Machine-learning estimates (not first-principles results)

A (100)-oriented surface of IrFe2Si (P4mm) was studied in ML-DFT-r2SCAN, where its surface energy γ equals 2.18 J m-2.

A (001)-oriented surface of Mg3Sn6Ga7 (P4/mmm) was studied in ML-BEEF-vdW, on RPBE's structures, where its energy of adsorption Ead of hydrogen at the BEEF-vdW level equals 0.45 eV.

amorphous Mo73Zn27 oxide was studied in ML-r2SCAN with HSE06's shift (remark: a learned potential made the glass; this method failed a lab check), where its estimated Tauc gap energy ET equals 4.04 eV.

Within ML-DFT-r2SCAN, amorphous Ge32Sb36Se32 (remark: a learned potential made the glass) is found to have a static relative permittivity of 28.9.

Within ML-DFT-r2SCAN, Ca2La2Sc2B26Au (P-42m) is found to have an estimated E_gap of 0.00 eV.

Within ML-r2SCAN with HSE06 band edges, U on Ag's site in U2Ag2GeS7 (P63) (in the growth that favours it most) (remark: further charges may be stable) is found to have a defect formation enthalpy with the Fermi energy at midgap of 1.57 eV.

Within ML-r2SCAN+rVV10 with HSE06 band edges, the P63mc zinc oxide (0001)A/Pm-3m barium stannate (100) interface is found to have a valence-band edge of the film above that of the substrate of 0.27 eV.

Within ML-DFT-HSE06, a (10-110)-oriented surface of CaBa4O5 (R-3m) (from the bulk band edges) is found to have an E_vac − E_VBM of 3.84 eV.

amorphous Si64Te22Ga14 was studied in ML-r2SCAN+rVV10 (remark: a learned potential made the glass), where its Young's modulus of elasticity equals 67 GPa.

Within ML-r2SCAN+rVV10, Fm-3m Pt(111) on P63/mmc CuScO2(11-20) (remark: this method failed a lab check) is found to have a work per unit area to separate the interface into two free surfaces of 1.60 J m-2.

A (011)-oriented surface of zinc selenate (Pnma) (from the bulk band edges) was studied in ML-r2SCAN+U, where its E_vac − E_VBM equals 8.63 eV.

Within ML-DFT-HSE06, Be on B's site in RaAl2O(BO3)2 (R32) (remark: further charges may be stable) is found to have an E(0/−) - E_VBM of 1.27 eV.

Ta3Zn on amorphous ZrO2 was studied in ML-DFT-r2SCAN (remark: a learned potential made the glass), where its work of adhesion Wad for rigid separation equals 2.65 J m-2.

Within ML-DFT-r2SCAN, the (132) surface of LaY2Mg2 (Cmcm) is found to have an E_vac − EF of 3.35 eV.

Zr2YMgO5N (P1) was studied in ML-DFT-r2SCAN, where its bulk modulus B equals 168 GPa.

In7Pt2Ca (I4/mmm) was studied in ML-r2SCAN+rVV10, where its bulk modulus B equals 76 GPa.